Crystal, Functional, Remark, Energy of formation [eV per atom]
amorphous Si0.46Y0.36Al0.18OxNy (N/(N+O) = 0.25), ML-r2SCAN, a learned potential made the glass, -2.8
amorphous Si0.9Sc0.1OxNy (N/(N+O) = 0.39), ML-r2SCAN, a learned potential made the glass, -2.2
amorphous As86Al11Rh3 oxide, ML-r2SCAN, a learned potential made the glass, -1.9
amorphous Si0.92Ti0.05Mg0.03O1.97, ML-r2SCAN, a learned potential made the glass, -2.9
amorphous S59Sb6Si26Te9, ML-r2SCAN+D3, a learned potential made the glass, -0.5
amorphous Si26Ge12Te62, ML-r2SCAN+D3, a learned potential made the glass, 0.0
amorphous As19In9Se11Si20Te41, ML-r2SCAN+D3, a learned potential made the glass, -0.1
amorphous Si53Sr26La13Ta8 oxynitride with 6% N, ML-r2SCAN, a learned potential made the glass, -3.0
amorphous Y0.66Sc0.16La0.14Si0.04O1.52, ML-r2SCAN, a learned potential made the glass, -3.5
amorphous Ga12Sb17Se52Te19, ML-r2SCAN+D3, a learned potential made the glass, -0.2
amorphous Al0.47Sr0.3Si0.16Ta0.07O1.5, ML-r2SCAN, a learned potential made the glass, -3.2
amorphous As19Ge9Se36Si9Te27, ML-r2SCAN+D3, a learned potential made the glass, -0.1
amorphous Si63Al37 oxide, ML-r2SCAN, a learned potential made the glass, -3.0
amorphous As17Se8Si11Te64, ML-r2SCAN+D3, a learned potential made the glass, 0.0
amorphous As32Ge19Se29Si11Te9, ML-r2SCAN+D3, a learned potential made the glass, -0.1
amorphous Al60Si40 oxynitride with 19% N, ML-r2SCAN, a learned potential made the glass, -2.6
amorphous Si0.54Y0.27Sc0.13Ti0.06O1.8, ML-r2SCAN, a learned potential made the glass, -3.3
amorphous Ge30Se20Si11Te39, ML-r2SCAN+D3, a learned potential made the glass, 0.0
amorphous As39Ge5Se44Si12, ML-r2SCAN+D3, a learned potential made the glass, -0.1
amorphous Si0.79Ba0.13Ta0.08OxNy (N/(N+O) = 0.33), ML-r2SCAN, a learned potential made the glass, -2.3
amorphous Mg0.62Si0.32Ti0.06OxNy (N/(N+O) = 0.1), ML-r2SCAN, a learned potential made the glass, -2.7
amorphous Si0.77Al0.18La0.05O1.885, ML-r2SCAN, a learned potential made the glass, -3.0
amorphous As16Si8Se60S16, ML-r2SCAN+D3, a learned potential made the glass, -0.1
amorphous Si80Ti15Ta5 oxynitride with 6% N, ML-r2SCAN, a learned potential made the glass, -2.8